In₀.₈₁₂₅Ga₀.₁₈₇₅Sb₀.₃₇₅P₀.₆₂₅/Al₀.₃₇₅In₀.₆₂₅As heterojunction (substrate: InP(001)) / ML-HSE06+SOC (remark: this method failed a lab check) / electron barrier from the first layer into the second: 0.0 eV
Ti3Zr on amorphous SiO2 / ML-DFT (r2SCAN) (remark: a learned potential made the glass) / unrelaxed work of separation: 3.4 J/m²